Machine-learning estimates, not calculations

ML-predicted HSE06 predicts that a nearest-neighbor pair of a S atom occupying a Si site and B substituting for C in 4H-SiC has a binding energy with pair and constituents neutral of 3.31 eV.

ML-HSE06 predicts that As substituting for Zr next to substitutional Ta on the Zr sublattice in Hf0.5Zr0.5O2 in hafnia's polar orthorhombic form, with Hf and Zr in alternate (001) planes has a binding energy for all-neutral constituents of 1.91 eV.